# Learned estimates of DFT results for materials that may not exist (not simulated directly)

1. a-Si<sub>0.87</sub>Y<sub>0.11</sub>La<sub>0.02</sub>O<sub>1.222</sub>N<sub>0.475</sub>: an ML model of a learned potential ρ 2.92 g cm⁻³
2. tetragonal Th<sub>3</sub>Cr<sub>2</sub>N<sub>6</sub> in I4/mmm, (103)-oriented surface: ML-r²SCAN H adsorption energy (r2SCAN) -1.02 eV
3. Ho<sub>2</sub>O<sub>3</sub>/1L MoS<sub>2</sub>: ML-r2SCAN with hybrid band edges (remark: a learned potential made the glass; this method failed a lab check; 4f levels left out) conduction-edge offset (barrier for electrons) 3.27 eV
4. amorphous Ge17Sb31Te52: ML-r2SCAN+D3 (remark: a learned potential made the glass) formation energy per atom (ΔE<sub>f</sub>) 0.03 eV atom⁻¹